| Compound | Functional | Remark | Electron injection barrier [eV] |
|---|---|---|---|
| YSb(100) on AlInN₂(100) [wurtzite (11-20)] | ML-r²SCAN+rVV10 with HSE06 band edges | this method failed a lab check | 0.7 |
| Sn(101) on CaIn₂P₂(0001) | ML-r²SCAN+rVV10 with HSE06 band edges | this method failed a lab check | 1.1 |
| CrB(010) on Si(100) | ML-r²SCAN+rVV10 with HSE06 band edges | this method failed a lab check | 0.6 |
| ZrS(001) on tetragonal PbTiO₃(100) | ML-r²SCAN+rVV10 with HSE06 band edges | this method failed a lab check | 0.3 |